These calculated values have been blurred a little, so none is exact

Compound	Symmetry	System	Theory	Remark	Result
w-AlN	-	extra H atom between lattice sites next to Zr on the Al sublattice	approximate HSE06	-	binding energy for E_F pinned at the conduction band's bottom 0.59 eV
wurtzite GaN	-	Fe-on-Ga substitution as a nearest neighbour of the Ge-on-Ga substitution	approximate HSE06	-	binding energy (attraction positive) for Fe_Ga(0) + Ge_Ga(+1) → Fe_Ga–Ge_Ga(+1) 0.28 eV
HfO2	Pca21	complex of C at an O site and a H interstitial	approximate HSE06	the host may rearrange around C_O–H_i(+7); C_O–H_i(+7) may not be converged; the host may rearrange around C_O(+6); C_O(+6) may not be converged	pair binding energy at total charge +7 -1.89 eV
alpha-Al2O3	R-3c	nearest-neighbor pair of an Y atom occupying an Al site and La at an Al site	approximate HSE06	-	pair binding energy (La_Al(0) + Y_Al(0) + e⁻ → La_Al–Y_Al(-1)) 0.42 eV
HfZrO4	Pc	La-on-Hf substitution and substitutional F on the O site on neighbouring sites, an ordered alloy	approximate HSE06	the host may rearrange around F_O–La_Hf(+2); the host may rearrange around La_Hf(+2)	binding energy with the Fermi level at the host's own trapped hole's level 0.28 eV